Rough figures, taken from calculations and perturbed at random.

Here the p-type Schottky barrier for a Pd3B contact to diamond(001) (remark: this method failed its lab check) is given by approximate r²SCAN with HSE06 band edges as about 0.3 eV.
For B substituting for Al, Ga or In at the In0.5Al0.5As/In0.5Ga0.5As(001) interface (areal density 0.72 × 10¹⁴ cm⁻²), the bulk-to-interface segregation energy ΔE_seg (In0.5Al0.5As bulk reference) expected from approximate DFT-r2SCAN is -0.10 eV.
We report the approximate PBE0 (4+/3+) defect level above the top of the valence band for N on O's site next to Y on Al's site in alpha-Al2O3 (R-3c) (remark: N_O–Y_Al(+4) may not be converged; the host may rearrange around N_O–Y_Al(+3); the host may rearrange around N_O–Y_Al(+4)) as about 0.57 eV.
Note that the approximate r²SCAN+rVV10 work per unit area to separate the interface into two free surfaces for the P4/mbm Ta3B2(100)/I4/mmm Sr2TiO4(110) interface (remark: this method failed a lab check: work of separation) is about 2.2 J/m2.
The approximate DFT-r2SCAN number for the (0/2-) defect level above the top of the valence band of the F–N complex (F(i)–N(O)) in baddeleyite-type hafnia (remark: N_O–F_i(0) can rearrange into a lower defect; N_O–F_i can rearrange into a lower defect) is about 1.68 eV.
For the (6+/4+) defect level below the bottom of the conduction band for F on O's site next to N on O's site in HfZrO4 (Pc, an ordered alloy) (remark: the host may rearrange around F_O–N_O(+6); F_O–N_O(+6) may not be converged), the approximate DFT-HSE06 value is 4.54 eV.
The approximate DFT-r2SCAN value of the migration energy along [0 0 1] for Cr migration by the interstitial mechanism in Si2N2O (Cmc21, orthorhombic, charge +1, unpaired electrons: 5) is about 0.06 eV.
The approximate DFT-HSE06 data give the binding energy for neutral defects (isolated defects minus complex) for the C–C complex (CAs–CAs) in CuAu-I ordered InGaAs2 (compositionally ordered alloy) (remark: the host may rearrange around C_As–C_As(0)) as about 0.87 eV.
As for the H–Ti complex (H(i)–Ti(Hf)) in ferroelectric orthorhombic hafnia, the metastable (3-/4-) defect level below the bottom of the conduction band with approximate DFT-HSE06 comes out at 0.2 eV.
